Crystal	Symmetry	System	Functional	Remark	Result
trigonal InSnS3	#162	(0001) surface plane	ML-r2SCAN+rVV10	-	specific surface energy 0.12 J m-2
Cd4Te3Se	P-43m	Te on Cd's site, in the growth that favours it most	ML-r2SCAN+rVV10 with HSE06 band edges	further charges may be stable	E_form (E_F at midgap) 1.56 eV
ReO2F3	P21/c	(010) surface, from the bulk band edges	ML-HSE06	-	E_vac − E_VBM 10.32 eV
Cu3Au (111) in contact with Na2O (111)	-	-	ML-r2SCAN+rVV10 with HSE06 band edges	-	electron injection barrier 2.55 eV